Wherever a method is named below, the value is a machine-learned estimate of what it would give, not a calculation or measurement. Some random noise has been added.

Based on surrogate HSE06, the neutral binding energy (referenced to the two isolated neutral defects, positive if pairing is favoured) for Si on the La sublattice adjacent to an extra O atom between lattice sites in La2O3 is estimated at 3.47 eV.
With surrogate HSE06, the neutral complex binding energy for monolayer WS2 containing an added Sc atom on top of the layer and Bi at a site normally held by W as nearest neighbours is about 2.79 eV.
Using surrogate HSE06, we find that the defect-defect binding energy for the nearest-neighbour pair of Sb occupying one As site and one Li atom in an interstitial position in zinc-blende BAs (remark: all defects neutral) is 0.8 eV.
For the pairwise binding energy for the Hf interstitial directly beside the Hf_i defect in θ-Al2O3 (remark: all defects neutral), the surrogate HSE06 value is about 0.8 eV.
In the case of GeO2 (P42/mnm) with a vacancy left by a missing O atom sitting right next to substitutional Co on the Ge site, the neutral-state binding energy from surrogate HSE06 is about 1.95 eV.
In the case of a pair of adjacent defects in monolayer MoS2 comprising an empty S lattice site and P substituting for S, the pair dissociation energy (energy needed to split the neutral pair into isolated neutral defects) from surrogate HSE06 is 2.0 eV.
Within the surrogate HSE06 approximation, the neutral-pair binding energy (positive when the pair is more stable than its separate neutral parts) for Se on the O sublattice as a nearest neighbour of Si at a site normally held by O in bixbyite Y2O3 takes the value about 0.00 eV.
What does surrogate HSE06 give for the binding energy (cost of moving the two defects far apart, all species neutral) of C substituting for Zn as a nearest neighbour of the Sb-on-Zn substitution in zinc-blende ZnS? 1.8 eV.
Within surrogate HSE06, the neutral-pair binding energy (positive when the pair is more stable than its separate neutral parts) for the Ta_i defect as a nearest neighbour of the Fe_i defect in HfZrO4 comes to about 0.3 eV.
Evaluating the binding energy (cost of moving the two defects far apart, all species neutral) for the Mo-on-Ca substitution adjacent to Al on the Ca sublattice in CaF2 with surrogate HSE06 gives about 0.62 eV.
In the case of interstitial Ti in the first coordination shell of substitutional As on the O site in orthorhombic Si2N2O (remark: all defects neutral), the pairwise binding energy from surrogate HSE06 is 4.3 eV.
Note that the surrogate HSE06 binding energy (separated minus paired, all defects neutral) for the O interstitial immediately neighbouring a single Mn interstitial in Y2O3 (Ia-3) is 4.97 eV.
For the nearest-neighbour pair of a single As atom replacing S and an extra Mo atom between lattice sites in WS2 (P63/mmc), the pair binding strength (energy by which the neutral pair lies below its separate neutral constituents) at the surrogate HSE06 level of theory is 1.6 eV.
Note on zinc-blende ZnTe with a vacant Te site sitting right next to a single Na atom replacing Zn: neutral-pair binding energy (positive when the pair is more stable than its separate neutral parts) with surrogate HSE06 is 2.8 eV.
Note that the surrogate HSE06 neutral complex binding energy for a pair of adjacent defects in rutile TiO2 comprising a single P atom replacing O and Fe at an interstitial site is about 1.3 eV.
